crystal	space group	theory	remark	result
TiCu2Al on AlN(10-10)	-	ML-r²SCAN with HSE06 band edges	this method failed a lab check	n-type Schottky barrier 2.51 eV
interface of β-Ga$_{2}$O$_{3}$ with β-Ga$_{0.75}$Al$_{1.25}$O$_{3}$, pseudomorphic on β-Al$_{0.5}$In$_{0.25}$Ga$_{1.25}$O$_{3}$(001)	-	an ML model of a dielectric-dependent hybrid+SOC	this method failed a lab check	ΔE$_{c}$ (β-Al$_{1.25}$Ga$_{0.75}$O$_{3}$ relative to β-Ga$_{2}$O$_{3}$) 1.08 eV
TaMoCo6	P-6m2	ML-r2SCAN	-	ħω_p 2.69 eV
Ga$_{4}$Li$_{2}$O$_{7}$	No. 162	ML-r2SCAN	-	modulus of rigidity (G) 73 GPa
amorphous Si42Al24Y19Mg15 oxide	-	ML-r2SCAN	a learned potential made the glass	energy of formation -3.15 eV/atom
LaAl0.75Lu0.25O3/KTa0.5Nb0.5O3 on CaTiO3(001)	-	an ML model of a dielectric-dependent hybrid+SOC	this method failed a lab check	ΔE$_{c}$ (KTa$_{0.5}$Nb$_{0.5}$O$_{3}$ relative to LaAl$_{0.75}$Lu$_{0.25}$O$_{3}$) -3.01 eV
amorphous Hf$_{0.61}$Al$_{0.28}$Ti$_{0.11}$O$_{x}$	-	ML-r²SCAN+rVV10	a learned potential made the glass	formation energy E$_{f}$ -3.55 eV/atom
Al$_{4}$Mn$_{4}$Si$_{12}$Ta$_{15}$	No. 166	ML-r2SCAN	-	average linear thermal expansion coefficient at room temperature 7.0 ppm/°C